Calculated results with some random noise added

monoclinic hafnium(IV) oxide, Si_{Hf}–Hᵢ complex
functional: approximate HSE
pair binding energy (Si_{Hf}⁰ + Hᵢ⁺¹ -> (Si_{Hf}-Hᵢ)⁺¹, > 0 is attractive): 0.55 eV

alpha-quartz silicon(IV) oxide, Ge_{Si}–Ge_{Si} complex
functional: approximate HSE
pair binding energy (neutral pair from neutral constituents, > 0 is attractive): -0.03 eV